Estimates, from a fitted model

Columns: ML-estimated volume per atom [Å³]; ML-estimated thermal conductivity κ [W/(m K)]; ML-estimated highest phonon frequency [THz]; ML-estimated formation energy [eV/atom]; ML-estimated melting point [kelvins]
LiCrAs₂H₂O₆: 11.87, 1.97, 51, -1.6, 905
La₂SnBe₂O₇: 12.41, 2.73, 27, -3.1, 1939
SrAsCrO₄: 14.44, 2.18, 25, -2.4, 1575
Ca₄OF₆: 13.45, 3.91, 14, -4.1, 1724
BaNaGdGe₃O₉: 14.89, 1.86, 26, -2.6, 1573
Cs₂H₂PtP₀.₈C₃.₂N₄O: 19.27, 1.00, 96, -0.46, 645
SrEr₂MgO₅: 13.06, 2.10, 20, -3.6, 2234
YZnNb₂Si₂: 17.52, 9.7, 12, -0.67, 1973
H₄TiCl₂O₃: 13.43, 2.17, 93, -1.6, 451
HoOs₂Ge₂: 17.42, 12.2, 8.8, -0.46, 2143
YCaHGe: 20.2, 3.55, 24, -0.80, 1521
CaFeH₄O₂F₄: 10.12, 1.71, 64, -2.2, 730
Ce2InN: 23.2, 7.6, 10, -1.1, 1771
ErRuSn (Pnma): 20.6, 7.7, 6.8, -0.61, 1752
BaMnB2O5: 12.60, 2.48, 44, -2.8, 1412
HfRh₂B₂C: 11.12, 17.5, 30, -0.59, 2119
Tm₀.₉₉Ho₀.₀₁: 30.3, 11.6, 4.0, -0.09, 1784
SmCo₄B₄: 10.36, 13.9, 22, -0.46, 1831
KH₄C₄N₂ClO₃: 12.31, 1.76, 89, -0.68, 526
KTbZr₂S₆: 26.1, 1.77, 11, -1.9, 1591
CCuP₂Cl₄: 24.7, 1.23, 34, -0.41, 364
LiCaAs (P6̄2m): 20.8, 4.02, 11, -1.2, 1598
Y₂Si₃N₆: 12.10, 8.1, 32, -1.6, 2137
La₂SiGeS₆: 23.2, 0.98, 16, -1.6, 1403